Estimated by a model fitted to DFT

compound  method  remark  ideal work of separation [J m⁻²]
film of hafnium nitride (100) on AuZn(111)  ML-predicted r2SCAN+rVV10  -  2.1
film of Ba$_3$SnO(100) on Ta$_3$AlC$_2$(0001)  ML-predicted r2SCAN+rVV10  -  2.1
film of cobalt disilicide (111) on hexagonal gallium nitride (0001)A  ML-predicted r2SCAN+rVV10  this method failed a lab check: work of separation  3.6
film of titanium ditelluride (0001) on chromium tribromide (0001)  ML-predicted r2SCAN+rVV10  this method failed a lab check: work of separation  0.3